These calculated values have been blurred a little, so none is exact.

At the approximate r2SCAN+rVV10 with HSE06 band edges level, the valence-band offset (WSe2 minus PtTeS) for a PtTeS/WSe2 heterobilayer (remark: unreliable, as it has next to no gap; this method failed a lab check: barrier for holes) is 0.75 eV.
Property: (2-/0) charge transition level above the VBM; system: a defect pair of La at the Hf position and La at the Hf position in ZrHfO4 (Pc, long-range-ordered alloy) (remark: the host may rearrange around La_Hf–La_Hf(0); La_Hf–La_Hf(-2) can rearrange into a lower defect; La_Hf–La_Hf can rearrange into a lower defect); approximate DFT-r2SCAN value: about 0.28 eV.
At the approximate DFT-r2SCAN level, the shift of the VBO and CBO (AlN − GaN) for In substituting for Al or Ga at the AlN/GaN(0001) interface (0.71·10¹⁴ at./cm²) is -0.03 eV.
Within approximate DFT-r2SCAN, the interfacial segregation energy (Ge bulk reference) for tin substituted for germanium or silicon at the interface of Ge grown on Si(111) (0.65·10¹⁴ at./cm²) comes to -0.1 eV.
For the minimum energy found with respect to the nearest pair for charge +2 and defect–defect distance 4.06 Å of a defect pair of F at the O position and F at the O position in zircon (ZrSiO4), approximate DFT-r2SCAN yields 0.3 eV.
Here the interfacial segregation energy (Ge bulk reference) for Na as an interstitial at the interface of Ge on Si(111) (1.95×10¹⁴ per cm²) is given by approximate DFT-r2SCAN as about -0.09 eV.
The approximate DFT-r2SCAN data give the formation energy ΔEf per vacancy for vanadium migration by the vacancy mechanism in Cu (Fm-3m, fcc, on Cu's site, paired with a vacancy of Cu) as about 1.0 eV.
Here the partitioning energy (bulk In0.25Ga0.75N minus bulk GaN) for Se in place of N at the interface of In0.25Ga0.75N on GaN(0001) (2.85×10¹⁴ per cm²) is given by approximate DFT-HSE06 as -0.4 eV.
